Values estimated by a neural network for real and hypothetical materials

We ran ML-DD-RSH-CAM on a V$_{\mathrm{O}}$ center in CaScSiO$_4$F (P2$_1$2$_1$2$_1$) (remark: further charges may be stable) and found that its trap level E$_t$ − E$_v$ (0/-1) is 7.7 eV.